{"formula": "AgC3N2Li6S", "sg": "P-1", "xc": "ML-r2SCAN+rVV10 shifted to the HSE06 gap", "Abbe number": 9.6}
{"formula": "tetragonal V2CoRu3Au2", "sg": "P4/mmm, #123", "xc": "ML-r²SCAN", "absorption cross section per unit volume of a small sphere in water from 400 to 700 nm [μm²/μm³]": 7.59}